# A fitted model's guesses for materials that may not exist (not first-principles results)

PdAl3 in I4/mmm, Al_i diffusion, path: the easiest
functional: ML-r²SCAN on a learned potential's paths
migration energy barrier: 0.30 eV

cubic ZrO2(111) covered by PbTi3O7(100)
functional: ML-r²SCAN+rVV10 with HSE06 band edges
ΔE_v (PbTi3O7 relative to ZrO2): 1.30 eV

KBeF3 in P2_12_12_1
functional: ML-r²SCAN
clamped-ion dielectric permittivity ε(∞): 1.86

MgCd2Se2Te in Cmc2_1, Se vacancy (VSe), optimal growth conditions for forming the defect
functional: ML-r²SCAN+rVV10 with HSE06 band edges
remark: further charges may be stable
defect formation energy at mid-gap: 1.59 eV